# Learned estimates of DFT results for known or invented materials (not first-principles results)

Li2La2O(BO3)2 [P21/c]
functional: ML-r2SCAN shifted to the HSE06 gap
photon energy at which the direct absorption coefficient reaches 10 μm⁻¹: 6.9 eV

LiBe2AlS4 [Pmn21]
functional: ML-r2SCAN shifted to the HSE06 gap
photon energy at which the direct absorption coefficient reaches 10 μm⁻¹: 6.0 eV

MnPt3O8 [Cmc21]
functional: ML-r2SCAN+U shifted to the HSE06 gap
photon energy at which the direct absorption coefficient reaches 10 μm⁻¹: 2.5 eV

ScAl7N8 [P3m1]
functional: ML-r2SCAN shifted to the HSE06 gap
photon energy at which the direct absorption coefficient reaches 10 μm⁻¹: 6.0 eV

monoclinic Cu$_{3}$GeO$_{2}$(PO$_{4}$)$_{2}$ [P2$_{1}$/m]
functional: ML-r2SCAN shifted to the HSE06 gap
photon energy at which the direct absorption coefficient reaches 10 μm⁻¹: 4.2 eV

monoclinic Rb$_{2}$RaTa$_{3}$Cu$_{3}$O$_{11}$ [Cc]
functional: ML-r2SCAN shifted to the HSE06 gap
photon energy at which the direct absorption coefficient reaches 10 μm⁻¹: 4.1 eV

orthorhombic POF$_{3}$ [Pca2$_{1}$]
functional: ML-r2SCAN+rVV10 shifted to the HSE06 gap
photon energy at which the direct absorption coefficient reaches 10 μm⁻¹: 10.1 eV

cubic francium magnesium hydride (Fr$_{2}$MgH$_{6}$) [Fm$\bar{3}$m]
functional: ML-r2SCAN shifted to the HSE06 gap
photon energy at which the direct absorption coefficient reaches 10 μm⁻¹: 4.7 eV